About these data: all values are estimated by a machine-learned model of the named method and are neither calculated nor measured. Some random noise has been added.

For hafnium at an interstitial site bound to a single Ga3V defect in diamond-cubic Ge (Fd-3m) (remark: all defects neutral), ML-predicted hybrid DFT (HSE06) gives the interstitial-to-cluster binding energy as about 2.83 eV.
The ML-predicted hybrid DFT (HSE06) data give the total vacancy-dopant binding energy for a dopant-vacancy complex of composition TeSn2V in diamond-cubic germanium (No. 227) (remark: all defects neutral) as 3.73 eV.
The association energy (neutral pair from neutral constituents, positive if bound) obtained with ML-predicted hybrid DFT (HSE06) for Al on Si's site next to interstitial Cl in diamond cubic Si (Fd-3m) is 1.2 eV.
Checked the ML-predicted hybrid DFT (HSE06) binding energy Eb (neutral defects, isolated defects minus complex) for W at a substitutional site next to Co in an interstitial position (W_Si–Co_i) in diamond cubic Si (Fd-3m) and got 1.5 eV.
For vanadium at the Ge position neighboring Na at the Ge position in zinc-blende SiGe (an ordered alloy), the pairing energy (positive means attraction) for neutral defects expected from ML-predicted hybrid DFT (HSE06) is about 1.35 eV.
The ML-predicted hybrid DFT (HSE06) result for the binding energy of the added interstitial of the defect in α-germanium made by adding the Pt_i defect to a cluster of one S substituted next to a vacancy (remark: all defects neutral) is 3.8 eV.
